Rb2Se3 (010)/BaSnO3 (100) heterojunction | ML-r2SCAN+rVV10 with HSE06 band edges | band offset VBM(film) − VBM(substrate): 1.5 eV
TlB2C6 (P6/mmm) | ML-DFT (r2SCAN) | formation energy per atom: 0.0 eV atom⁻¹
SmZrO2N (P21) | ML-DFT (r2SCAN) | B_0: 179 GPa
glassy Si53S47 | ML-r2SCAN+D3 (remark: a learned potential made the glass) | formation energy per atom (ΔE_f): -0.4 eV atom⁻¹
In2S3 (I41/amd), interstitial H | ML-hybrid DFT (HSE06) (remark: further charges may be stable) | (1+/0) thermodynamic transition level above the valence band edge: 1.9 eV
amorphous Al62Pb23Lu15 oxide | ML-r2SCAN+rVV10 (remark: a learned potential made the glass) | elastic modulus (E): 86 GPa
GaSb/Al0.375Ga0.625N on GaN(0001) | ML-HSE06 + spin-orbit coupling (remark: this method failed a lab check) | band offset VBM(first layer) − VBM(second layer): 2.3 eV
magnesium silver antimonide Mg3AgSb3 (P21, #4), Sb_Mg defect | ML-r2SCAN with HSE06 band edges (remark: further charges may be stable) | (1+/0) thermodynamic transition level above the valence band edge: 0.5 eV